Estimates, from a fitted model

# ML-estimated forbidden gap [eV]; ML-estimated shear modulus [GPa]
Sr₂Si₀.₃Ge₀.₇Se₄ | 2.3 18
LiInN₄O₁₂ | 4.4 11
Bi₁₃Cl₃O₁₇ | 2.8 23
Ga0.9In0.1P | 2.2 51
Ni₂.₈Cu₀.₂P₂O₈ | 3.6 59
CuCo₀.₃Si₁.₇Se₄ | 1.6 19
NiMoRh₂O₇ | 1.1 62
Sn₀.₉Si₀.₁P [No. 12] | 0.72 35
CsPb2Cl2.51I2.49 [I4/mcm] | 3.2 7.8
Ge₀.₀₇Pb₀.₉₃Se | 0.23 26
SiAg₂S₃ | 2.8 16
BiCdIO₂ | 2.6 21
B₃Be₄CsO₉ | 7.3 42
Cd₂Se₀.₀₆S₀.₉₄O₆H₂ | 4.7 22
Re₃S₄I | 1.6 17
RbEuSiS₄ | 1.8 14